In place of calculations or measurements, all entries below give a machine-learned model's estimate of what the named method would yield. Some random noise has been added.

Within the estimated HSE06 approximation, the pair binding energy (neutral charge states, negative if unbound) for a defect pair in SnO2 (P42/mnm) with As on the O sublattice next to an extra N atom between lattice sites takes the value 3.2 eV.
In estimated r2SCAN, the segregation energy (final minus initial energy as the dopant leaves the semiconductor interior for the best interface site) associated with P on the Si sublattice sitting between the Cr film and the SiGe(110) surface (remark: an idealized interface) is -1.2 eV.
If you need the relaxed work of separation (impurity left on the energetically preferred surface) for a layer of Ca(001) on a substrate of aluminium diboride-type ScB2(10-11) with C at 1.88 monolayer coverage sandwiched between them (remark: this method has passed no lab check, and failed one on pairs that react), estimated r2SCAN+rVV10 gives about 1.8 J/m².
With exchange and correlation described by estimated HSE06, the vacancy-dopant cluster binding energy (amount by which the neutral cluster lies below all its isolated neutral parts) for the Be2TeV complex in silicon is about 6.5 eV.
We consider a single Fe interstitial and the Te_Si substitutional defect in adjacent positions in the Si lattice, for which the estimated HSE06 defect-pair binding energy (all species neutral, positive for attraction) is 0.3 eV.
